Crystal & Symmetry & Functional & Shear modulus [GPa] \\
\hline
triclinic Eu3 Ga1 La3 O12 Sc2 & P-1, triclinic & ML-DFT-r2SCAN & 68 \\
hexagonal tungsten rhenium carbide (WRe8C) & P-6m2, hexagonal & ML-DFT-r2SCAN & 202 \\
tetragonal Sr-Ir-Al compound SrIrAl & P4/nmm, tetragonal & ML-r²SCAN+rVV10 & 31.2 \\
triclinic C20H26MnP4O12S2 & P-1, triclinic & ML-r²SCAN+rVV10 & 8.9 \\
tetragonal La-Fe-Pt compound LaFe2Pt4 & I4/mmm, tetragonal & ML-DFT-r2SCAN & 47.3 \\
K4P2O6·4H2O & Cc & ML-DFT-r2SCAN & 13.6 \\
monoclinic La-Rh-Mo compound La2Rh2Mo & C2/c, monoclinic & ML-DFT-r2SCAN & 25.0 \\
tetragonal Li3 S3 Sc1 Te3 Y2 & P-4, tetragonal & ML-DFT-r2SCAN & 27.4 \\